# Surrogate-model predictions (not first-principles results)

According to ML-r²SCAN, K2BaMg3Ti2Ge2O11 [P-3m1] has an electron mass parallel to the c-axis of 7.7 m_e. According to ML-r²SCAN, gold chromium sulfide (AuCrS₂) [R3m, rhombohedral] has an electron mass parallel to the c-axis of 0.69 m_e. At the ML-r²SCAN level, KNpGa₃As₂O₁₁ [P1̄, triclinic] shows an electron mass parallel to the c-axis of 10.9 m_e. At the ML-r²SCAN level, sodium palladium sulfide (Na₂PdS₂) [Ibam, orthorhombic] shows an electron mass parallel to the c-axis of 1.62 m_e.